These calculated values have been blurred a little, so none is exact

{"compound": "α-Al2O3", "system": "Cl_O-Ge_Al pair", "method": "approximate HSE06", "binding energy (attraction positive) for Cl_O(+1) + Ge_Al(-1) → Cl_O–Ge_Al(0) [eV]": 1.37}
{"compound": "wurtzite AlN", "system": "Si on Al's site next to Zr on Al's site", "method": "approximate HSE06", "energy gain upon Si_Al(+1) + Zr_Al(0) → Si_Al–Zr_Al(+1) [eV]": 0.52}
{"compound": "Hf0.5Zr0.5O2 in hafnia's polar orthorhombic form, with Hf and Zr in alternate (001) planes", "system": "nearest-neighbor pair of a Si_Hf substitution and a La_Zr substitution", "method": "approximate HSE06", "binding energy (positive if they attract) (La_Zr(-1) + Si_Hf(0) → La_Zr–Si_Hf(-1)) [eV]": 1.01}
{"compound": "silicon", "system": "Zn on Si's site next to interstitial Cu", "method": "approximate HSE06", "binding energy of the complex formed via Zn_Si(-1) + Cu_i(+1) → Zn_Si–Cu_i(0) [eV]": 1.09}
{"compound": "monoclinic HfO2", "system": "lutetium on the hafnium site next to sulfur in place of one oxygen atom", "method": "approximate HSE06", "remark": "Lu_Hf–S_O(+7) may not be converged; S_O(+8) may not be converged; a level of Lu_Hf–S_O may be missing", "binding energy (positive if they attract) (Lu_Hf(-1) + S_O(+8) → Lu_Hf–S_O(+7)) [eV]": 2.16}
{"compound": "cassiterite (SnO2)", "system": "one H atom in an interstitial position and Zn occupying one Sn site on neighbouring sites", "method": "approximate HSE06", "complex binding energy with E_F at mid-gap [eV]": 1.28}
{"compound": "quartz (SiO2)", "space_group": "P3221", "system": "P on Si's site next to a vacancy of O", "method": "approximate HSE06", "remark": "the host may rearrange around P_Si–v_O(+2)", "binding energy (positive if they attract) (P_Si(+1) + v_O(+1) → P_Si–v_O(+2)) [eV]": -0.01}
{"compound": "β-Ga2O3", "space_group": "C2/m", "system": "Mg occupying one Ga site directly beside a vacancy on the Ga sublattice", "method": "approximate HSE06", "remark": "Mg_Ga–v_Ga(-3) may not be converged; Mg_Ga–v_Ga can rearrange into a lower defect; the host may rearrange around v_Ga(-2); v_Ga can rearrange into a lower defect", "binding energy (positive if they attract) (Mg_Ga(-1) + v_Ga(-2) → Mg_Ga–v_Ga(-3)) [eV]": -0.29}
{"compound": "4H-SiC", "system": "nearest-neighbor pair of a Be atom occupying a Si site and B substituting for Si", "method": "approximate HSE06", "reaction energy gain for B_Si(-1) + Be_Si(0) → B_Si–Be_Si(-1) [eV]": 0.79}
{"compound": "rhombohedral LaAlO3", "space_group": "R-3c", "system": "Si_Al-V_La complex", "method": "approximate HSE06", "remark": "the host may rearrange around Si_Al–v_La(+1)", "charge-conserving binding energy for Si_Al(+1) + v_La(0) → Si_Al–v_La(+1) [eV]": -0.02}
{"compound": "hexagonal GaN", "system": "Al replacing a Ga atom next to Cd in place of one Ga atom", "method": "approximate HSE06", "binding energy (positive if they attract) (Fermi level at mid-gap) [eV]": 0.34}
{"compound": "hexagonal La2O3", "space_group": "P-3m1", "system": "substitutional F on the O site directly beside the Sr_La substitutional defect", "method": "approximate HSE06", "remark": "a level of F_O(0) may be missing", "binding energy, neutral complex from neutral partners [eV]": 4.81}
{"compound": "zinc-blende CdTe", "space_group": "F-43m", "system": "Ga occupying one Cd site with a single Te vacancy as its nearest neighbour", "method": "approximate HSE06", "defect-pair binding energy for Ga_Cd(+1) + v_Te(0) + 2 e⁻ → Ga_Cd–v_Te(-1) [eV]": 0.78}
{"compound": "crystalline InGaZnO4, with Ga and Zn ordered in rows", "system": "1NN complex of the Si_Ga substitutional defect with Al on the Ga sublattice", "method": "approximate HSE06", "neutral-state association energy [eV]": 0.1}
{"compound": "wurtzite ZnO", "system": "nearest-neighbour pair of an empty Zn lattice site and the V_Zn defect", "method": "approximate HSE06", "remark": "the host may rearrange around v_Zn–v_Zn(0)", "binding energy for all-neutral constituents [eV]": 1.25}
{"compound": "zinc-blende GaAs", "system": "Ga vacancy and substitutional S on the As site side by side", "method": "approximate HSE06", "remark": "v_Ga can rearrange into a lower defect", "binding energy at E_F = the conduction band's bottom [eV]": 1.54}
{"compound": "CuAu-I ordered InGaAs2", "system": "Si on In's site next to a vacancy of Ga, an ordered alloy", "method": "approximate HSE06", "remark": "Si_In–v_Ga(0) may not be converged; Si_In–v_Ga can rearrange into a lower defect; v_Ga can rearrange into a lower defect", "binding energy, neutral complex from neutral partners [eV]": 0.91}